crystal; symmetry; system; method; remark; result
amorphous SiO2/HfO2 with a mixed-oxide dipole layer (50% Ba, 50% Rb, 3.6×10¹⁴ cations/cm²); -; -; ML-r2SCAN; "a learned potential made the glass; this method failed a lab check; the HfO2 is largely crystalline"; ΔVt -1.798 V
AgScSe2; I-42d; -; ML-r2SCAN; -; orientation-averaged linear expansion coefficient α(300 K) 3.9 ppm/°C
largely disordered LuZn gate on amorphous ZrO2; -; -; ML-r2SCAN; "a learned potential made the glass; this method failed a lab check"; EWF 3.54 eV
Cu3Ge2Sb5; P3; -; ML-r²SCAN+rVV10; -; estimated bandgap energy 0.00 eV
I4/mmm In(001) on Fm-3m SrTe(100); -; -; ML-r²SCAN+rVV10 with HSE06 band edges; this method failed a lab check; n-type Schottky barrier 0.93 eV
Br3Li6N; Ibca; vanadium substitutional on Li; ML-r²SCAN with HSE06 band edges; further charges may be stable; transition level ε(+/0) measured from the VBM 2.94 eV
Ir2N3Ru7Sn6; P-62m; (0001) surface plane; ML-r2SCAN; -; F adsorption energy (r2SCAN) -0.35 eV
Pm-3m SrTl(110) on I4/mmm Bi2O2Se(103); -; -; ML-r²SCAN+rVV10; this method failed a lab check; ideal work of separation (W_sep) 1.46 J m-2
IrNa8S12Sn3; Fmm2; -; ML-r2SCAN; -; effective mass (holes) 5.2 m0
I-42d CuAlS2(101) on P4/nmm SnO(001); -; -; ML-r²SCAN+rVV10; this method failed a lab check; ideal work of separation (W_sep) 0.42 J m-2
amorphous W50Co37Mo13; -; -; ML-r2SCAN; "a learned potential made the glass; the modulus is about 15% above a fully relaxed glass's"; Young modulus 201 GPa
Ru; Fd-3m; isolated Si solute atom; ML-r2SCAN; -; enthalpy of solution from the pure element -0.72 eV
a-Ga13Si15Te72; -; -; ML-r²SCAN with HSE06's shift; "a learned potential made the glass; this method failed a lab check"; estimated Tauc bandgap E_g 0.81 eV
GeO4Zn2; P1; (2-10) surface plane; ML-r2SCAN; -; ionization potential (IP) 7.06 eV
C3N2Ta8; C2/m; (31-1) surface plane; ML-r2SCAN; -; work function φ 3.72 eV
NiGe; C2/m; (31-2) surface; ML-r2SCAN; -; work function φ 4.77 eV
BaMoO4(101) on top of ScN(100); -; -; ML-r²SCAN+rVV10 with HSE06 band edges; -; VBM of the film relative to the substrate -4.03 eV
a-Si0.57Sc0.26Ti0.17O1.87; -; -; an ML model of a learned potential; -; density ρ 2.75 g/cm^3
O12Se3Y2; R-3c; (0001) surface plane, from the bulk band edges; ML-HSE06; -; ionization potential (IP) 9.12 eV
kononovite (FMgNaO4S); -; -; ML-r2SCAN; -; static dielectric constant 7.6
Ti38W8Zr54 metallic glass; -; -; ML-r2SCAN; a learned potential made the glass; density ρ 6.70 g/cm^3
AgAuLa2; I41/acd; -; ML-r2SCAN; -; plasma frequency ω_p 3.96 eV
Be5K2S6Se2Si; Fddd; neutral V_K, K-rich regime; ML-r2SCAN; -; formation energy 3.86 eV
BL MnBi2Te4; -; -; ML-r²SCAN+rVV10; this method failed a lab check; work of adhesion (W_ad) 0.301 J m-2
AgS2Yb; R-3m; -; ML-HSE06; -; estimated bandgap energy 1.53 eV
Ba2FeGaO5; P21/c; -; ML-HSE06; -; estimated bandgap energy 4.37 eV
CO4Ta; Immm; (013) surface plane; ML-r2SCAN; -; ionization potential (IP) 7.28 eV
InAs0.5625P0.4375/GaSb on InP(001); -; -; ML-HSE06 + SOC; this method failed a lab check; CBM of the second layer relative to the first layer 0.83 eV
AsPRh4; R-3m; -; ML-r2SCAN; -; estimated bandgap energy 0.00 eV
In0.8125Ga0.1875As0.375P0.625–Ga0.0625Al0.9375As heterointerface, strained to GaAs (001); -; -; ML-HSE06 + SOC; this method failed a lab check; VBM of the first layer relative to the second layer 0.43 eV
Al4O5Sc; I4/m; neutral V_O, O-rich regime; ML-r2SCAN; -; formation energy 5.65 eV
film of Ru(0001) on Nb2AlC(0001); -; -; ML-r²SCAN+rVV10; this method failed a lab check; ideal work of separation (W_sep) 5.95 J m-2